ML-r²SCAN+rVV10 predicts that I4/mmm Bi2O2Se(101) on P-3c1 Mg4Nb2O9(0001) (remark: this method failed a lab check) has a W$_{sep}$ of 1.07 J/m^2.